- tetragonal AlIn₂K₃Te₆ (I4/mcm, #140), neutral vacant Al site, μ_Al at the Al-rich limit: ML-r²SCAN+rVV10 defect formation energy 3.65 eV
- triclinic Dy₂O₁₃Ru₅ (P1̄, #2): ML-r²SCAN+rVV10 (remark: 4f levels left out) estimated energy band gap 0.11 eV
- amorphous Si₀.₇₆Hf₀.₂₄O₁.₄₇₉N₀.₃₄₇: ML-r²SCAN with HSE06's shift (remark: a learned potential made the glass; this method failed a lab check) estimated Tauc gap 4.92 eV
- β-(AlₓGa₁₋ₓ)₂O₃ (x = 0.75)/β-Al₁.₂₅In₀.₂₅Ga₀.₅O₃ interface on β-Al₁.₂₅In₀.₅Ga₀.₂₅O₃(2̄01): an ML model of a dielectric-dependent hybrid with spin–orbit coupling (remark: this method failed a lab check) conduction band step from the first layer to the second layer -0.40 eV
- RuAl(110) contact to SnS monolayer: ML-r²SCAN+rVV10 with HSE06 band edges (remark: this method failed a lab check) ΦBn 0.92 eV
- trigonal MoS₂SeTeZr (P3̄m1, #164): ML-r²SCAN G-modulus 19.6 GPa
- orthorhombic HgO₂Zn (Pna2₁, #33): ML-r²SCAN+D3 G-modulus 19.1 GPa
- Tl2GeO3 (P212121), V on Ge's site: ML-HSE (remark: further charges may be stable) ε(-/0) − Ev 2.55 eV
- TiZrNi2Ru2 (Amm2): ML-r²SCAN estimated energy band gap 0.00 eV
- amorphous Co₈₅P₇Ti₈: ML-r²SCAN (remark: a learned potential made the glass) density 8.25 g/cm^3
- monoclinic Ag₃AuBa₆ (P2₁/m, #11): ML-r²SCAN bulk modulus K 17.4 GPa
- KRb2Y3W6O24 (P-3m1): ML-HSE estimated energy band gap 5.51 eV